ML-r2SCAN meta-GGA predicts that Pd6 Zn1 Zr1 in P4/mmm, no. 123 has a plasma frequency ω_p of 4.26 eV.

ML-r2SCAN meta-GGA gives Mo1 O40 Sn3 Ti16 in P-1, no. 2 a predicted energy gap of 0.38 eV.

ML-r2SCAN meta-GGA predicts that CdInAsS in Pmn21 (temperature: 300) has an average LTC at 300 K excluding isotope scattering, from r2SCAN Boltzmann transport calculations of 11.2 W/(m·K).

ML-r2SCAN+U gives Cd3 Hg3 Nb2 O12 in P1, no. 1 a m_h* of 5.8 m0.